# Learned estimates of DFT results for possibly hypothetical materials (not calculations)

Crystal & Symmetry & System & Functional & Remark & Result \\
\hline
intermetallic CaRu₂ & #194 & (10-11)-oriented surface & ML-r²SCAN & - & surface energy 1.5 J/m2 \\
a-Mg₀.₅₆Si₀.₄₄O₁.₄₄ & - & - & ML-r²SCAN & a learned potential made the glass & formation energy -2.9 eV/atom \\
zinc nickel tin oxide ZnNiSnO₄ & #91 & - & ML-r2SCAN+U & - & predicted band gap 1.9 eV \\
MnP4 & P-1 & Mn vacancy, in the growth that favours it most & ML-r2SCAN with HSE06 band edges & further charges may be stable & formation energy with Fermi level in mid gap 1.8 eV \\